Read every value below as a machine-learned estimate of what the stated method would give, not as a calculation or measurement. Some random noise has been added.

[ML-estimated r2SCAN+rVV10] The relaxed interfacial work of separation for Ca(111) on B-ended W2B(001) (CuAl2 structure) with 6.5 H atoms per square nanometre between them (remark: this method has passed no lab check, and failed one on pairs that react) is 1.8 J/m2.
Result for a film of Ru(0001) on tungsten carbide-type TaN(10-10) with Si impurities at 7.1e14 cm⁻² at the interface (remark: not checked against measurements), ML-estimated r2SCAN level, work of separation: 1.8 J/m2.
This section concerns B-ended aluminium diboride-type ZrB2(0001) coated with La(111), with 5.1 atoms/nm² of Cr at the boundary (remark: this method has passed no lab check, and failed one on pairs that react), whose relaxed adhesion energy (work per area to split the interface, minimized over which surface keeps the impurity) in ML-estimated r2SCAN+rVV10 is 4.8 J/m².
Evaluating the relaxed separation work for the interface between TiN(001) and VB(111) (CrB structure) containing an amount of Mg equivalent to 0.29 ML (remark: not checked against measurements) with ML-estimated r2SCAN gives 0.7 J/m2.
Applied to Sr(111)/TaN-ended Ta2N(-12-11) (ε-Fe2N structure) with 3.9 atoms/nm² of Mg between film and substrate (remark: this method has passed no lab check, and failed one on pairs that react), ML-estimated r2SCAN+rVV10 gives the relaxed separation work as 1.55 J/m².
